ML estimates for real and hypothetical materials.

Crystal	Symmetry	Case	Functional	Result
WCoLa3O6S3	Cmcm	300 K	ML-r²SCAN	isotopically pure lattice thermal conductivity 3 W/(m K)
NiCaCu<sub>2</sub>F<sub>8</sub>	I-4, #82	evaluated at temperature T = 300 K	ML-r²SCAN	isotopically pure lattice thermal conductivity 2.3 W/(m K)
CuTe<sub>2</sub>VSe<sub>4</sub>	P-42m, #111	evaluated at temperature T = 300 K	ML-r²SCAN	isotopically pure lattice thermal conductivity 1.7 W/(m K)
Lu<sub>2</sub>Hf<sub>2</sub>O<sub>7</sub>	Fd-3m, #227	temperature: 300	ML-r²SCAN	mean lattice thermal conductivity with one isotope of each element at 300 K by the Boltzmann equation in r2SCAN 1.5 W/(m K)
Rb<sub>2</sub>Y<sub>2</sub>SeS<sub>3</sub>	P3m1, #156	evaluated at temperature T = 300 K	ML-r²SCAN+rVV10	isotopically pure lattice thermal conductivity 4 W/(m K)
CaNi(CO<sub>3</sub>)<sub>2</sub>	I-4m2, #119	evaluated at temperature T = 300 K	ML-r²SCAN	isotopically pure lattice thermal conductivity 5 W/(m K)
Cr3V5O12	I213	at 300 K	ML-r²SCAN+U	isotopically pure lattice thermal conductivity 10 W/(m K)
ZnIn<sub>2</sub>O<sub>4</sub>	Fd-3m, #227	evaluated at temperature T = 300 K	ML-r²SCAN	isotopically pure lattice thermal conductivity 19 W/(m K)
CaP<sub>2</sub>	Pnnm, #58	evaluated at temperature T = 300 K	ML-r²SCAN	isotopically pure lattice thermal conductivity 4 W/(m K)
Tb2ReO5	P4/n	at 300 K	ML-r²SCAN	isotopically pure lattice thermal conductivity 4 W/(m K)
LiY<sub>3</sub>ICl<sub>6</sub>	P6<sub>3</sub>/mmc, #194	evaluated at temperature T = 300 K	ML-r²SCAN+rVV10	isotopically pure lattice thermal conductivity 2.7 W/(m K)
Sn<sub>8</sub>B<sub>5</sub>As<sub>10</sub>I	Imma, #74	evaluated at temperature T = 300 K	ML-r²SCAN	isotopically pure lattice thermal conductivity 2.1 W/(m K)
Ba<sub>5</sub>Bi<sub>3</sub>F	P2, #3	evaluated at temperature T = 300 K	ML-r²SCAN+rVV10	isotopically pure lattice thermal conductivity 0.5 W/(m K)
Sr<sub>2</sub>NbInNi<sub>2</sub>GeO<sub>10</sub>	P2<sub>1</sub>/c, #14	evaluated at temperature T = 300 K	ML-r²SCAN	isotopically pure lattice thermal conductivity 2.7 W/(m K)
Bi2S2BrCl	Pmma	temperature: 300	ML-r²SCAN+rVV10	mean lattice thermal conductivity with one isotope of each element at 300 K by the Boltzmann equation in r2SCAN 1.4 W/(m K)
Zn<sub>2</sub>SbN<sub>3</sub>	Cmc2<sub>1</sub>, #36	-	ML-r²SCAN	mean lattice thermal conductivity with one isotope of each element at 300 K by the Boltzmann equation in r2SCAN 39 W/(m K)
KCuUS<sub>3</sub>	Cmcm, #63	evaluated at temperature T = 300 K	ML-r²SCAN+rVV10	isotopically pure lattice thermal conductivity 2.7 W/(m K)
KMgCl3	C2/m	at 300 K	ML-r²SCAN	isotopically pure lattice thermal conductivity 1.0 W/(m K)
Li<sub>4</sub>Zr<sub>7</sub>Ag<sub>28</sub>SnSe<sub>32</sub>	P1, #1	evaluated at temperature T = 300 K	ML-r²SCAN	isotopically pure lattice thermal conductivity 0.30 W/(m K)
K<sub>3</sub>RbZn<sub>2</sub>Sn<sub>2</sub>Te<sub>8</sub>	P2<sub>1</sub>/m, #11	-	ML-r²SCAN+rVV10	mean lattice thermal conductivity with one isotope of each element at 300 K by the Boltzmann equation in r2SCAN 0.4 W/(m K)
Li<sub>2</sub>ScAlZn<sub>3</sub>Te<sub>7</sub>	P2<sub>1</sub>/c, #14	evaluated at temperature T = 300 K	ML-r²SCAN+rVV10	isotopically pure lattice thermal conductivity 2.4 W/(m K)
PtTi<sub>11</sub>S<sub>24</sub>	P-31m, #162	temperature: 300	ML-r²SCAN+rVV10	mean lattice thermal conductivity with one isotope of each element at 300 K by the Boltzmann equation in r2SCAN 3 W/(m K)
Mg<sub>3</sub>Al<sub>8</sub>Ga<sub>12</sub>Cu<sub>2</sub>Se<sub>21</sub>S<sub>14</sub>	P1, #1	-	ML-r²SCAN	mean lattice thermal conductivity with one isotope of each element at 300 K by the Boltzmann equation in r2SCAN 4 W/(m K)
CdSeO<sub>4</sub>	Cmcm, #63	evaluated at temperature T = 300 K	ML-r²SCAN	isotopically pure lattice thermal conductivity 2.4 W/(m K)